Estimates for ideal, clean interfaces

Task: estimate the ML-estimated r2SCAN+rVV10 result for Pm-3m Cu3Au(111) on Fm-3m PtIn2(110).
Answer: work per unit area to separate the interface into two free surfaces 2.28 J/m²

Q: What does ML-estimated r2SCAN+rVV10 give for Ta(110) [Im-3m] on a MgCu2(110) [Fd-3m] substrate?
A: The work per unit area to separate the interface into two free surfaces is 3.52 J/m².

Task: estimate the ML-estimated r2SCAN+rVV10 result for HfN(100) [Fm-3m] on a NbGa3(101) [I4/mmm] substrate.
Answer: work per unit area to separate the interface into two free surfaces 2.23 J/m²

Q: What does ML-estimated r2SCAN+rVV10 give for SrPd2(110) [Fd-3m] on a SrNb2O6(010) [P21/c] substrate (remark: this method failed a lab check: work of separation)?
A: The work per unit area to separate the interface into two free surfaces is 1.2 J/m².